Neither calculated nor measured, every value below is a machine-learned model's estimate of what the named method would find. Some random noise has been added.

The pair stabilization energy (energy saved by combining two neutral defects into a neutral complex) for a complex of the Ti monovacancy and substitutional La on the Ti site at nearest-neighbour separation in TiO2 (I41/amd), according to ML-HSE06, is 1.33 eV.
Q: What is the ML-HSE06 pair binding energy (neutral charge states, negative if unbound) for the nearest-neighbour configuration of one In atom in place of a host Cd atom and As on the Te sublattice in CdTe? A: about 1.6 eV.
In the case of Pd substituting for W directly beside an adsorbed Cr atom in monolayer WS2, the neutral-state binding energy from ML-HSE06 is 4.9 eV.
Note that the ML-HSE06 pair binding energy for the first-neighbour pair formed by one Si atom in place of a host Se atom and one N atom adsorbed on the sheet in monolayer MoSe2 (remark: all defects neutral) is 3.00 eV.
As for an extra B atom on the monolayer with a single C adatom as its nearest neighbour in monolayer MoSe2, the pair binding energy (energy of the isolated neutral defects minus that of the neutral pair) with ML-HSE06 comes out at 0.2 eV.
Evaluating the pair binding strength (energy by which the neutral pair lies below its separate neutral constituents) for an empty Sn lattice site directly beside Ge on the Sn sublattice in litharge-type SnO with ML-HSE06 gives about -0.7 eV.
Estimated neutral complex binding energy for W on the Sr sublattice and substitutional H on the O site on neighbouring sites in SrTiO3 (I4/mcm) (ML-HSE06): 1.3 eV.
For the pair stabilization energy (energy saved by combining two neutral defects into a neutral complex) for a pair of adjacent defects in cuprite Cu2O comprising substitutional Mg on the Cu site and a vacant O site, the ML-HSE06 value is about 0.0 eV.
